Cu host with Te solute at T = 750 K by ML-r²SCAN => grain boundary segregation free energy -0.92 eV
Ti3Fe2N2 in I4/mmm by ML-r²SCAN => bulk modulus 203 GPa
Cu2Sr2O3 in Fdd2, O vacancy defect by ML-r²SCAN with HSE06 band edges (remark: further charges may be stable) => charge-state transition level (0/+1) referenced to the VBM 1.17 eV
ZnGeO3 in R3c, O-site Cl by ML-r²SCAN with HSE06 band edges (remark: further charges may be stable) => charge-state transition level (0/+1) referenced to the VBM 3.68 eV
Cu2TaCaAs3 in P222_1 by ML-r²SCAN => free-carrier plasma frequency 1.57 eV
cubic InSb(110) deposited on tetragonal CuInSe2(101) by ML-r²SCAN+rVV10 with HSE06 band edges => VBO (InSb − CuInSe2) 0.59 eV
rhombohedral KNO3(11-20) grown on monoclinic V2O5(001), lattice match 2 by ML-r²SCAN+rVV10 (remark: this method failed a lab check) => W_sep 0.21 J/m^2
WZrO4 in C2/m, W diffusing interstitially, ion charge: 2, path: the easiest by ML-r²SCAN on a learned potential's paths => activation energy for migration 1.32 eV
Si0.125Ge0.875/Si0.5625Ge0.4375 on Si(001) by ML-HSE06 + SOC (remark: this method failed a lab check) => VBO (Si0.125Ge0.875 − Si0.5625Ge0.4375) 0.47 eV
Ba2MnAl6O12 in Pna21, neutral O vacancy, O-rich by ML-r²SCAN => formation energy E_f 6.15 eV
Si0.51Sr0.4Ti0.09O1.6 glass by ML-r²SCAN (remark: a learned potential made the glass) => formation energy -3.14 eV per atom
Bi in R-3m, dilute Al impurity by ML-r²SCAN+rVV10 => enthalpy of dissolution of the solute from its elemental form 0.83 eV